Estimates for ideal, clean interfaces

Q: What does surrogate r²SCAN+rVV10 give for F-43m ZnTe (100) on top of F-43m BN (110)?
A: The ideal work of separation is 0.4 J/m².